Surrogate-model predictions:

ML-r2SCAN meta-GGA run on α-Cr, dilute Ca dopant finished: enthalpy of dissolution of the solute from its elemental form = 3.74 eV
ML-r2SCAN meta-GGA run on Sn (space group I41/amd), dilute Fe solute finished: enthalpy of dissolution of the solute from its elemental form = 1.41 eV